Read every value below as a machine-learned estimate of what the stated method would give, not as a calculation or measurement. Some random noise has been added.

If estimated HSE06 is used for the W interstitial and a single H atom replacing O side by side in anatase TiO2, the resulting binding energy (drop in energy from two distant neutral defects to one neutral pair) is 1.4 eV.
Estimated HSE06 puts the neutral-state binding energy for the Mn_i defect next to Re substituting for Ge in SiGe (F-43m) at 1.9 eV.
For reference, the estimated r2SCAN segregation energy (minimum dopant energy over interface sites minus its energy within the semiconductor) for C on a host lattice site in the interfacial region of ScPt3 (relaxed from COD 1523300)/Si(001) (remark: an idealized interface) is -0.67 eV.
With estimated HSE06, the pair binding energy (energy of the isolated neutral defects minus that of the neutral pair) for the first-neighbour pair formed by an extra Co atom between lattice sites and Pt at an interstitial site in tetragonal SrTiO3 is 0.85 eV.
Turning to Si (Fd-3m) with substitutional Ni on the Si site sitting right next to interstitial Cu, the estimated HSE06 association energy (energy released on pairing, with all species neutral) amounts to 1.61 eV.
Applied to the Te-on-Se substitution in the first coordination shell of P substituting for Se in WSe2 (P63/mmc), estimated HSE06 gives the binding energy (drop in energy from two distant neutral defects to one neutral pair) as about 0.58 eV.
For Ni(001)/corundum-type Al2O3(11-20) with 4.2 F atoms per square nanometre between film and substrate (remark: not checked against measurements), we find the estimated r2SCAN relaxed adhesion energy (work per area to split the interface, minimized over which surface keeps the impurity) to be 1.59 J/m².
For interstitial H with Bi on a host lattice site as its nearest neighbour in germanium, the pair binding strength (energy by which the neutral pair lies below its separate neutral constituents) expected from estimated HSE06 is 0.1 eV.
Within the estimated r2SCAN approximation, the segregation energy per dopant atom for substitutional S on the Si site at the boundary between Si(001) and a film of amorphous AlO1.29N0.14 (remark: an idealized interface; a learned potential made the glass) takes the value -0.3 eV.
For the Os (hcp)/Ge(001) interface with one Hf atom in an interstitial position (remark: an idealized interface), we find the estimated r2SCAN segregation energy (minimum dopant energy over interface sites minus its energy within the semiconductor) to be -3.3 eV.
In the case of substitutional Cl on the O site and Al occupying one In site side by side in In2O3 (Ia-3) (remark: all defects neutral), the defect-pair binding energy from estimated HSE06 is about 0.8 eV.
Our estimated HSE06 estimate of the complex binding energy (sum of the two neutral formation energies minus that of the neutral pair) for one P atom in place of a host Zn atom immediately neighbouring Nb occupying one Zn site in ZnSe (F-43m) is 1.4 eV.
The estimated r2SCAN prediction for the bulk-to-interface transfer energy (dopant energy at the best interface site minus that in the semiconductor) of P substituting for Si located at the Si(001)/amorphous B0.9Hf0.1O1.55 boundary (remark: an idealized interface; a learned potential made the glass) is about -0.58 eV.
